Surrogate-model predictions

formula & theory & remark & interfacial work of separation [J/m^2] \\
\hline
Fm3̄m K₂S(111) with a Pm3̄m TmIn₃(110) overlayer & surrogate r2SCAN+rVV10 & this method failed a lab check: work of separation & 0.55 \\
Be(0001) on HfSi(111) (FeB structure) & surrogate r2SCAN+rVV10 & this method has passed no lab check, and failed one on pairs that react & 2.72 \\
I41md NbAs(001) on I-42m Cu2ZnGeSe4(001) & surrogate r2SCAN+rVV10 & this method failed a lab check: work of separation & 2.25 \\
I4̄2m Zr₃GeO₈(001) with a Pm3̄m SmRh(100) overlayer & surrogate r2SCAN+rVV10 & this method failed a lab check: work of separation & 2.96 \\